Output of a DFT surrogate for materials that may not exist.

formula, method, remark, estimated Tauc gap [eV]
amorphous Ba42Ti34Hf20Zr4 oxide, ML-r2SCAN with HSE06's shift, a learned potential made the glass; this method failed a lab check, 4.8
"amorphous aluminum phosphorus oxynitride (P/(Al+P) = 0.27, N/(N+O) = 0.35)", ML-r2SCAN with HSE06's shift, a learned potential made the glass; this method failed a lab check, 5.2
amorphous B0.45Se0.44As0.11, ML-r2SCAN with HSE06's shift, a learned potential made the glass; this method failed a lab check, 2.3
amorphous Zr0.73Ta0.17Si0.05Nb0.05O2.11, ML-r2SCAN with HSE06's shift, a learned potential made the glass; this method failed a lab check, 4.7